Properties predicted by machine learning for possibly hypothetical materials (not calculations):

When the (170) surface of ZrTaB3 in Cmcm is calculated with ML-DFT-r2SCAN, the vacuum work function is 4.2 eV. When the CaFeC (112) surface in #129 is calculated with ML-DFT-PBEsol, the vacuum work function is 3.1 eV. When the TiNi5IrPt4 (112) surface in #107 is calculated with ML-DFT-r2SCAN, the vacuum work function is 4.8 eV. When the ScZr7N8 (001) surface in #12 is calculated with ML-DFT-r2SCAN, the vacuum work function is 3.1 eV. When the (01-12) surface of Re3B in R-3c is calculated with ML-DFT-r2SCAN, the vacuum work function is 4.9 eV. We ran ML-DFT-r2SCAN on the MgNi4Ba4 (101) surface in #139 and found that its vacuum work function is 2.2 eV. When the (110) surface of FeW2Cu in Pm-3m is calculated with ML-r²SCAN+rVV10, the vacuum work function is 4.8 eV. We ran ML-DFT-r2SCAN on the MoIr2 (010) surface in #15 and found that its vacuum work function is 4.8 eV.